The (100) surface of BiB2S4 (space group P4/nnc) (from the bulk band edges) was studied in ML-DFT-HSE06, where its IP equals 6.68 eV.

Within an ML model of the study of adsorption in HSE06 (starting from r²SCAN's structures), a (0 0 1) slab of BT2 (BaTi2O5) (space group C2) is found to have a HSE06 adsorption energy of H of 0.24 eV.

Ge in dilute solid solution in elemental ruthenium (Ru) (space group P63/mmc) was studied in ML-DFT-r2SCAN, where its enthalpy of dissolution of the solute from its elemental form equals 0.22 eV.

Within ML-HSE06 with spin–orbit coupling, the In0.125Al0.875As0.5625P0.4375/AlAs1−xSbx (x = 0.0625) heterojunction (substrate: InP(110)) (remark: this method failed a lab check) is found to have a VBM of In0.125Al0.875As0.5625P0.4375 relative to AlAs0.9375Sb0.0625 of -0.16 eV.

Within ML-DFT-r2SCAN, La3Sc2AgC4 (space group P-62m) is found to have a predicted energy band gap of 0.00 eV.

the In0.5625Al0.25Ga0.1875As/GaAs1−xSbx (x = 0.875) heterojunction (substrate: InAs(001)) was studied in ML-HSE06 with spin–orbit coupling (remark: this method failed a lab check), where its VBM of In0.5625Al0.25Ga0.1875As relative to GaAs0.125Sb0.875 equals -0.55 eV.

Within ML-DFT-r2SCAN, KAlSn3O8 (space group P-1) is found to have a κ_L (avg., isotopically pure, 300 K, r2SCAN-BTE) of 5.3 W/mK.

Within ML-DFT-r2SCAN, Ca14Ag4Ir3Pt2 (space group C2/m) is found to have a Drude plasma frequency of 2.35 eV.

Y6Sc10InS17 (space group P4/mmm) was studied in ML-DFT-HSE06, where its predicted energy band gap equals 0.00 eV.

Ac7Ta2Sn3Mo3N4 (space group Pmmn) was studied in ML-DFT-r2SCAN, where its Drude plasma frequency equals 2.09 eV.

Within ML-r²SCAN+rVV10 with HSE06 band edges, fluorite-structured SrF2 (111) with a Co (0001) overlayer is found to have an electron barrier height of 3.45 eV.

the BaIn2GeSe4(0 1 0) surface (space group I222) (from the bulk band edges) was studied in ML-DFT-HSE06, where its IP equals 4.64 eV.

Within ML-DFT-HSE06, tellurium on the bismuth site in Ba2Bi2O7 (space group Imma) (remark: further charges may be stable) is found to have a trap level E_t − E_v (1+/0) of 1.41 eV.

Within ML-DFT-r2SCAN, CaBiO3 (space group C2/c) is found to have an effective hole mass of 2.60 mₑ.

Ti-terminated 211 MAX-structured Ti2SnC (0001) with an Au (001) overlayer was studied in ML-r²SCAN+rVV10 (remark: this method failed a lab check), where its interface separation energy equals 4.49 J m-2.

Within ML-DFT-r2SCAN, C30H28N4 (space group P-1) (temperature: 300) is found to have a κ_L (avg., isotopically pure, 300 K, r2SCAN-BTE) of 1.62 W/mK.

TaNi5Si6 (space group Cmmm) was studied in ML-DFT-r2SCAN, where its predicted energy band gap equals 0.00 eV.

Within ML-DFT-r2SCAN, TiSnF6 (space group Cc) is found to have a predicted energy band gap of 3.42 eV.

Y2TiWO8 (space group C2) was studied in ML-DFT-r2SCAN, where its high-frequency dielectric constant ε_∞ (r2SCAN) equals 4.66.

YZnInSe3 (space group Pnma) was studied in ML-r²SCAN+rVV10, where its effective hole mass equals 0.74 mₑ.

Y5Tl2Al2 (space group Cmce) was studied in ML-DFT-r2SCAN, where its Drude plasma frequency equals 1.95 eV.

a-Mg–Hf–O–N (32 at.% Mg, 13.1 at.% Hf, 48.3 at.% O and 6.6 at.% N) was studied in ML-DFT-r2SCAN (remark: a learned potential made the glass), where its static k value equals 13.9.

glassy Zr22La15.3O54.6N8.2 was studied in ML-r²SCAN+rVV10 (remark: a learned potential made the glass), where its density ρ equals 5.79 g/cm^3.

the Ba5Ag2O8(1 0 1) surface (space group I4/mmm) was studied in ML-DFT-r2SCAN, where its IP equals 4.26 eV.

Within ML-DFT-r2SCAN, the CaPa2Fe2(01-15) surface (space group R-3m) is found to have a vacuum work function of 3.21 eV.

F-43m CuBr(111)A on Pca21 ZrO2(100), fit 2 was studied in ML-r²SCAN+rVV10 with HSE06 band edges, where its VBM of CuBr relative to ZrO2 equals 3.23 eV.

ThZr2P2 (space group P4/mbm) was studied in ML-DFT-r2SCAN, where its Drude plasma frequency equals 3.06 eV.

Mg2GeAsP (space group P21/m) was studied in ML-r²SCAN+rVV10, where its predicted energy band gap equals 0.19 eV.

Pnnm CuSe2 (101) on top of Fm-3m NiO (100) was studied in ML-r²SCAN+rVV10 with HSE06 band edges (remark: this method failed a lab check), where its electron barrier height equals 3.42 eV.

the InBaTe2(1 1 0) surface (space group P4/mmm) was studied in ML-DFT-r2SCAN, where its surface energy equals 0.21 J m-2.

the LiBaCl3(1 0 0) surface (space group Pnma) (from the bulk band edges) was studied in ML-DFT-HSE06, where its IP equals 8.35 eV.

Mo3S4 on InP(110) was studied in ML-DFT-r2SCAN, where its interface energy equals 0.66 J m-2.